Surrogate-model predictions for materials that may not exist:

ML-r2SCAN+rVV10 run on La6GeSe3S2 (C2/m) finished: bulk modulus K = 75 GPa
ML-r2SCAN+rVV10 run on copper(100) covered by Ti5Si4(101) (remark: this method failed a lab check) finished: work of interfacial separation = 3.41 J/m²
ML-r2SCAN with HSE06 band edges run on BaSrZn2O2Se2 (P3m1), fluorine-on-selenium substitution (FSe) (remark: further charges may be stable) finished: (-1/0) charge transition level above the VBM = 2.63 eV
ML-HSE06 run on glassy SiLaON (31.7 at.% Si, 4.3 at.% La, 51.8 at.% O and 12.1 at.% N) (remark: a learned potential made the glass) finished: predicted E_gap (incl. tail states) = 4.71 eV
ML-r2SCAN with HSE06's shift run on glassy S-As-Si (32 at.% As and 22 at.% Si, balance S) (remark: a learned potential made the glass; this method failed a lab check) finished: predicted optical band gap (Tauc) = 2.06 eV
ML-r2SCAN with HSE06 band edges run on ScZn/β-Ga2O3(-201) Schottky contact (remark: this method failed a lab check) finished: n-SBH = -0.32 eV
ML-r2SCAN with HSE06 band edges run on InSiO3 (P-31m), nitrogen-on-oxygen substitution (NO) (remark: further charges may be stable) finished: (-1/0) charge transition level above the VBM = 2.04 eV
ML-r2SCAN with HSE06's shift run on glassy zirconium niobium bismuth oxide (Nb/(Zr+Nb+Bi) = 0.29, Bi/(Zr+Nb+Bi) = 0.13) (remark: a learned potential made the glass; this method failed a lab check) finished: predicted optical band gap (Tauc) = 4.16 eV
ML-r2SCAN+U on a learned potential's paths run on NaCoPaO4 (Imma), sodium interstitial migration, ion charge: 1, path: the easiest finished: barrier height for migration = 0.22 eV
ML-r2SCAN run on Na3MoN3 (Cmcm) finished: effective mass of a hole (m*_h) = 2.05 m0
ML-r2SCAN run on TiCuSi (Pnma) (remark: without LO-TO splitting) finished: highest Γ-point phonon frequency = 414 cm^-1
ML-r2SCAN run on PH4Ho(SO4)2·H2O (P2_1/c) (remark: 4f levels left out) finished: predicted band gap = 6.02 eV
ML-r2SCAN run on Cr7B2 (I-4m2) finished: formation energy per atom = -0.03 eV atom⁻¹
ML-r2SCAN run on Rh4Zn3Sb (I4/mmm) finished: free-carrier plasma frequency = 4.72 eV
ML-r2SCAN+rVV10 with HSE06 band edges run on wolframite-structured indium tantalate (−111) with an iron(110) overlayer finished: n-SBH = 1.76 eV
ML-r2SCAN run on rhodium silicide/AlGaAs2(110) Schottky contact finished: interface energy = 1.21 J/m²
ML-r2SCAN+rVV10 with HSE06 band edges run on fluorite-structured calcium fluoride (111) with a titanium aluminide (101) overlayer finished: n-SBH = 2.81 eV
ML-r2SCAN+rVV10 run on Ca2Mg4NiS7 (R-3m), (10-11) surface, from the bulk band edges finished: ionisation energy = 5.50 eV
ML-r2SCAN run on Y12Mg2As6Rh11 (P6_3/mmc) finished: predicted band gap = 0.00 eV
ML-r2SCAN run on amorphous SiO2/HfO2 gate stack with 75% Ho–25% Zr oxide dipole layer (remark: a learned potential made the glass; this method failed a lab check; the HfO2 is largely crystalline) finished: threshold-voltage change (ΔV_TH) = -0.278 V
ML-r2SCAN run on NaMnNb2Cu5Pd (P4/mmm) finished: predicted band gap = 0.00 eV
ML-r2SCAN run on Zr3Cu4Si6 (I4/mmm) (remark: without LO-TO splitting) finished: highest Γ-point phonon frequency = 442 cm^-1
ML-r2SCAN+rVV10 run on RuIrTaSe6 (Pmn2_1) finished: shear modulus = 27.5 GPa
ML-r2SCAN+rVV10 run on molybdenum(100)–single-layer tin monosulfide interface finished: work of adhesion W_adh for rigid separation = 4.57 J/m²
ML-r2SCAN run on YCu5 on AlN(000-1) finished: interface energy = 1.50 J/m²
ML-r2SCAN with HSE06 band edges run on In2TiO5 (Cmcm), manganese-on-titanium substitution (MnTi), in the growth that favours it most (remark: further charges may be stable) finished: midgap formation energy = 0.48 eV
ML-r2SCAN run on Cs2PdS2 (Immm) finished: electronic dielectric permittivity ε_el (r2SCAN meta-GGA) = 5.35
ML-r2SCAN run on Rb4Li2YScH12 (Pm) finished: electron effective mass m* = 1.34 m0
ML-r2SCAN+rVV10 run on monolayer SnSe2 on ZrSiTe finished: work of adhesion W_adh for rigid separation = 0.26 J/m²
ML-r2SCAN+rVV10 run on SnGe2Te3 (Cm) finished: shear modulus = 26.3 GPa
ML-r2SCAN run on glassy tantalum barium oxide (Ba/(Ta+Ba) = 0.35) (remark: a learned potential made the glass) finished: dielectric constant κ (static) = 15.0
ML-r2SCAN run on In4Cr2O9 (P-3c1), (01-12) facet finished: surface energy σ = 1.33 J/m²